Machine-learning estimates, not calculations

Cr diffusing interstitially in cubic Cu2O (Pn-3m) (cuprite, charge state +2) was studied in surrogate DFT-r2SCAN, where its migration barrier equals 0.7 eV.

The Cl–H complex (Cl_C–H_i) in cubic C (Fd-3m) was studied in ML-DFT-HSE06, where its binding energy E_b for (Cl_C–H_i) (q = +1) formed from Cl_C (q = +1) + H_i (q = 0) (> 0 is attractive) equals 3.45 eV.

Within estimated DFT-HSE06, Al on Si's site next to Ni on Si's site in 4H-SiC (P63mc) is found to have a binding energy E_b for (Al_Si–Ni_Si) (q = -3) formed from Al_Si (q = -1) + Ni_Si (q = -2) (> 0 is attractive) of -0.88 eV.

Nb diffusing interstitially in cubic Si (Fd-3m) (diamond-cubic, charge state -1) was studied in ML-predicted DFT-r2SCAN, where its migration barrier equals 1.94 eV.

The Y–H complex (Y_B–H_i) in zinc-blende BN was studied in surrogate DFT-HSE06, where its binding energy E_b for (Y_B–H_i) (q = -1) formed from Y_B (q = 0) + H_i (q = -1) (> 0 is attractive) equals 0.87 eV.

Within ML-predicted DFT-r2SCAN, S diffusing interstitially in cubic GaAs (F-43m) (zinc-blende, charge state +2) is found to have a migration barrier of 1.12 eV.

The B–I complex (B_Sn–I_O) in rutile SnO2 (P4_2/mnm) was studied in ML-predicted DFT-HSE06 (remark: shallow levels aren't counted), where its (+2/+1) CTL above the VBM equals 1.06 eV.

O diffusing interstitially in cubic Al (Fm-3m) (fcc) was studied in surrogate DFT-r2SCAN, where its migration barrier equals 0.88 eV.